Estimates for ideal, clean interfaces

{"compound": "Pnma BiF3(100) on R-3m BaGeF6(11-20)", "method": "ML-estimated r2SCAN+rVV10", "work of separation [J/m²]": 0.5}
{"compound": "R-3m GaGeTe(0001) on Cmc21 Y3GaO6(110)", "method": "ML-estimated r2SCAN+rVV10", "work of separation [J/m²]": 0.4}
{"compound": "Hf(0001) on a BeO(0001)A substrate", "method": "ML-estimated r2SCAN+rVV10", "remark": "this method failed a lab check: work of separation", "work of separation [J/m²]": 2.2}
{"compound": "HfSi(001) on a HfIr3(100) substrate", "method": "ML-estimated r2SCAN+rVV10", "work of separation [J/m²]": 5.6}
{"compound": "La2O2S(0001) on an Ag2BaSnS4(100) substrate", "method": "ML-estimated r2SCAN+rVV10", "work of separation [J/m²]": 0.5}
{"compound": "Sr(0001) on an Ag3Sn(001) substrate", "method": "ML-estimated r2SCAN+rVV10", "work of separation [J/m²]": 1.6}
{"compound": "P63mc AlN(10-10) on Cmce KO(111)", "method": "ML-estimated r2SCAN+rVV10", "work of separation [J/m²]": 0.7}
{"compound": "PbO(100) on a RbYS2(10-14) substrate", "method": "ML-estimated r2SCAN+rVV10", "work of separation [J/m²]": 0.3}
{"compound": "YB2(10-11) on an Ir(110) substrate", "method": "ML-estimated r2SCAN+rVV10", "work of separation [J/m²]": 4.5}
{"compound": "Na2PtO2(011) on a CsS(101) substrate", "method": "ML-estimated r2SCAN+rVV10", "work of separation [J/m²]": 0.6}
{"compound": "Ir(001)/antifluorite-structured Na2O(110)", "method": "ML-estimated r2SCAN+rVV10", "remark": "this method failed a lab check: a work of adhesion's change between two substrates", "work of separation [J/m²]": 1.7}
{"compound": "Re(10-10) on a TaC(100) substrate", "method": "ML-estimated r2SCAN+rVV10", "work of separation [J/m²]": 3.4}